Neural-network predictions for real and hypothetical materials (not simulated directly)

Crystal	Space group	Method	Remark	Highest-frequency Γ mode without LO–TO splitting [cm-1]
Si<sub>14</sub>Ag<sub>2</sub>Ge<sub>2</sub>N<sub>5</sub>	Pbca	ML-DFT (r2SCAN)	without LO-TO splitting	795
V2Sb	P4/nmm	ML-DFT (r2SCAN)	without LO-TO splitting	286
Ni<sub>3</sub>Y<sub>2</sub>La<sub>4</sub>Ba<sub>3</sub>O<sub>15</sub>	C2/c	ML-r²SCAN+U	without LO-TO splitting	659
AmCrS<sub>3</sub>	Pnma	ML-DFT (r2SCAN)	without LO-TO splitting	352
Sr3IrO6	P21/c	ML-DFT (r2SCAN)	without LO-TO splitting	724
In<sub>2</sub>TlNaI<sub>4</sub>	P2/m	ML-r²SCAN+rVV10	without LO-TO splitting	129
C<sub>10</sub>H<sub>8</sub>O<sub>6</sub>Pb	C2/c	ML-DFT (r2SCAN)	without LO-TO splitting	3405
Hf2Co2GaSb	I-42d	ML-DFT (r2SCAN)	without LO-TO splitting	265
Cr<sub>2</sub>PdCsO<sub>8</sub>	P-3	ML-DFT (r2SCAN)	without LO-TO splitting	975
Zn<sub>2</sub>OS	I-42d	ML-DFT (r2SCAN)	without LO-TO splitting	476
ZnBa<sub>2</sub>P<sub>2</sub>	Ibam	ML-r²SCAN+rVV10	without LO-TO splitting	273
Pd<sub>3</sub>Ta	Pmmn	ML-DFT (r2SCAN)	without LO-TO splitting	206
Ta<sub>2</sub>Hg<sub>2</sub>O<sub>7</sub> pyrochlore	-	ML-hybrid DFT (HSE06)	without LO-TO splitting	916
HgIn2S4	Fd-3m	ML-DFT (r2SCAN)	without LO-TO splitting	337
Nb<sub>2</sub>SnBaO<sub>8</sub>	C2/m	ML-DFT (r2SCAN)	without LO-TO splitting	903
wurtzite-stannite SnHgAg<sub>2</sub>S<sub>4</sub>	-	ML-r²SCAN+rVV10	without LO-TO splitting	351
Ni<sub>4</sub>Al<sub>6</sub>SO<sub>19</sub>	P6<sub>3</sub>mc	ML-PBEsol+U	without LO-TO splitting	985
Zn<sub>9</sub>Ge<sub>6</sub>O<sub>25</sub>	Fmm2	ML-DFT (r2SCAN)	without LO-TO splitting	992
AlCuCOI<sub>4</sub>	P-1	ML-r²SCAN+rVV10	without LO-TO splitting	2006
Nd2HfO5	Pnma	ML-DFT (r2SCAN)	without LO-TO splitting	751
Ga3SbS3	Cm	ML-DFT (r2SCAN)	without LO-TO splitting	371
SnMg<sub>2</sub>GeAs<sub>4</sub>	I-4	ML-DFT (r2SCAN)	without LO-TO splitting	298
MgBF<sub>5</sub>	C2/c	ML-DFT (r2SCAN)	without LO-TO splitting	1112
W<sub>2</sub>Na<sub>2</sub>O<sub>7</sub>	C2	ML-r²SCANh	without LO-TO splitting	982
SrPtB<sub>2</sub>O<sub>6</sub>	R-3	ML-DFT (r2SCAN)	without LO-TO splitting	1282
Cs<sub>2</sub>(C<sub>2</sub>O<sub>4</sub>)Br<sub>2</sub>·2H<sub>2</sub>O	C2/m	ML-DFT (r2SCAN)	without LO-TO splitting	3432
Mg<sub>2</sub>SrBa<sub>3</sub>Te<sub>2</sub>O<sub>12</sub>	R3m	ML-DFT (r2SCAN)	without LO-TO splitting	761
EuOF	R-3m	ML-DFT (r2SCAN)	without LO-TO splitting	463
Hg<sub>3</sub>Rb<sub>4</sub>F<sub>12</sub>	R-3m	ML-DFT (r2SCAN)	without LO-TO splitting	461
NdYB2N4	R32	ML-DFT (r2SCAN)	without LO-TO splitting	1325
Nd<sub>2</sub>C<sub>3</sub>O<sub>9</sub>	I2<sub>1</sub>3	ML-DFT (r2SCAN)	without LO-TO splitting	1608
Rh<sub>5</sub>NiS<sub>8</sub>	F-43m	ML-DFT (r2SCAN)	without LO-TO splitting	386